Estimated by a model fitted to DFT

- niobium arsenide (103)/YGe(010): ML-predicted r²SCAN+rVV10 W_sep 1.9 J m⁻²
- P6/mmm NbAu2(11-20) on F-43m GaAs(111)B: ML-predicted r²SCAN+rVV10 (remark: this method failed a lab check: work of separation) W_sep 2.1 J m⁻²
- SiC2N4(111)/magnesium stannide (111): ML-predicted r²SCAN+rVV10 W_sep 1.1 J m⁻²
- P63/mmc Ti2InN(0001) on C2/c GdNbO4(110): ML-predicted r²SCAN+rVV10 (remark: this method failed a lab check: work of separation) W_sep 2.2 J m⁻²
- V3Sn(100)/V3Ge(111): ML-predicted r²SCAN+rVV10 W_sep 4.4 J m⁻²
- Pm-3m HfRu(110) on P63/mmc Ru2B3(10-11): ML-predicted r²SCAN+rVV10 W_sep 4.8 J m⁻²
- titanium hydride (101)/magnesium cyanamide (01-12): ML-predicted r²SCAN+rVV10 (remark: this method failed a lab check: work of separation) W_sep 0.9 J m⁻²
- YNi2(100)/LaCuO3(01-12): ML-predicted r²SCAN+rVV10 W_sep 6.2 J m⁻²
- BaMoO3(100)/Co2MnSn(100): ML-predicted r²SCAN+rVV10 W_sep 3.8 J m⁻²
- indium monotelluride (110)/Sr2In2O5(100): ML-predicted r²SCAN+rVV10 (remark: this method failed a lab check: work of separation) W_sep 1.9 J m⁻²
- platinum(100)/gadolinium tantalate (001): ML-predicted r²SCAN+rVV10 (remark: this method failed a lab check: work of separation) W_sep 1.3 J m⁻²
- V3B2(201)/CuAl(001): ML-predicted r²SCAN+rVV10 W_sep 3.7 J m⁻²
- CoGa(111)/germanium(111): ML-predicted r²SCAN+rVV10 (remark: this method failed a lab check: work of separation) W_sep 3.5 J m⁻²
- Nb2AlC(0001)/calcium tungstate (101): ML-predicted r²SCAN+rVV10 (remark: this method failed a lab check: work of separation) W_sep 1.6 J m⁻²
- Im-3m Li(110) on F-43m BN(111)A: ML-predicted r²SCAN+rVV10 (remark: this method failed a lab check: work of separation) W_sep 2.3 J m⁻²
- Fm-3m Ag(111) on Fm-3m Co2MnSi(110): ML-predicted r²SCAN+rVV10 W_sep 2.6 J m⁻²
- Pm-3m YZn(111) on R-3m Ba3V2O8(0001): ML-predicted r²SCAN+rVV10 (remark: this method failed a lab check: work of separation) W_sep 0.9 J m⁻²
- tantalum(110) on top of Ta-ended tantalum nitride (10−11) (tungsten carbide structure): ML-predicted r²SCAN+rVV10 (remark: this method has passed no lab check, and failed one on pairs that react) W_sep 5 J m⁻²
- Pm-3m VIr3(110) on I-42d CuGaS2(101): ML-predicted r²SCAN+rVV10 (remark: this method failed a lab check: work of separation) W_sep 2.3 J m⁻²
- Ir3Ge7(110)/copper aluminum ditelluride (110): ML-predicted r²SCAN+rVV10 (remark: this method failed a lab check: work of separation) W_sep 1.5 J m⁻²
- barium fluoride (110)/sodium telluride (111): ML-predicted r²SCAN+rVV10 W_sep 0.6 J m⁻²
- Pt2Ge3(201)/tantalum digermanide (10-10): ML-predicted r²SCAN+rVV10 W_sep 2.6 J m⁻²
- SrGa4(112)/cubic copper(I) iodide (110): ML-predicted r²SCAN+rVV10 (remark: this method failed a lab check: work of separation) W_sep 0.8 J m⁻²
- P-6m2 TaN(10-10) on Pm-3m Sr3BiN(110): ML-predicted r²SCAN+rVV10 (remark: this method failed a lab check: work of separation) W_sep 1.1 J m⁻²
- Nb2Se3(10-1)/dinickel silicide (100): ML-predicted r²SCAN+rVV10 W_sep 1.6 J m⁻²
- Sr3P2O8(0001)/sodium chloride (100): ML-predicted r²SCAN+rVV10 W_sep 0.4 J m⁻²
- Ta2Te3(20-1)/Na2HgO2(001): ML-predicted r²SCAN+rVV10 (remark: this method failed a lab check: work of separation) W_sep 0.3 J m⁻²
- Nb5Se4(110)/TmTl(111): ML-predicted r²SCAN+rVV10 W_sep 1.5 J m⁻²
- cubic cadmium sulfide (100)/copper cadmium germanium selenide (001): ML-predicted r²SCAN+rVV10 W_sep 1.1 J m⁻²
- zirconium diboride (10-11)/TbZn(111): ML-predicted r²SCAN+rVV10 W_sep 3 J m⁻²
- neodymium oxyselenide (01-11)/zinc silicon nitride (100): ML-predicted r²SCAN+rVV10 W_sep 1.5 J m⁻²
- thorium monoselenide (100)/lutetium pyrosilicate (110): ML-predicted r²SCAN+rVV10 (remark: this method failed a lab check: work of separation) W_sep 0.8 J m⁻²